A fitted model's guesses for real and hypothetical materials (not calculations):

N2Sc3Sn2Ti (P3m1) was studied in ML-r2SCAN, where its estimated energy band gap equals 0.00 eV.
Within ML-r2SCAN, Ca2MnRh3 (R-3m) is found to have an estimated energy band gap of 0.00 eV.